formula & functional & remark & Young's modulus E [GPa] \\
\hline
glassy In$_{21}$Ge$_{3}$Te$_{76}$ (at.%) & ML-r²SCAN+rVV10 & a learned potential made the glass & 22.7 \\
glassy Ge$_{54}$Sb$_{31}$S$_{15}$ (at.%) & ML-r²SCAN+rVV10 & a learned potential made the glass & 50.0 \\
amorphous In45Hf39Cu16 oxide & ML-r²SCAN+rVV10 & a learned potential made the glass & 117 \\
glassy (SnO$_{2}$)$_{0.56}$(HfO$_{2}$)$_{0.35}$(WO$_{3}$)$_{0.09}$ & ML-r²SCAN+rVV10 & a learned potential made the glass & 123 \\
glassy (In$_{2}$O$_{3}$)$_{0.22}$(SnO$_{2}$)$_{0.403}$(ZnO)$_{0.34}$(Ga$_{2}$O$_{3}$)$_{0.038}$ & ML-r²SCAN+rVV10 & a learned potential made the glass & 112 \\
glassy (HfO$_{2}$)$_{0.773}$(Al$_{2}$O$_{3}$)$_{0.227}$ & ML-r²SCAN+rVV10 & a learned potential made the glass & 155 \\
glassy (Ta$_{2}$O$_{5}$)$_{0.321}$(SrO)$_{0.507}$(Al$_{2}$O$_{3}$)$_{0.172}$ & ML-r²SCAN+rVV10 & a learned potential made the glass & 77 \\
glassy Sb$_{11}$Te$_{37}$Se$_{52}$ (at.%) & ML-r²SCAN+rVV10 & a learned potential made the glass & 17.5 \\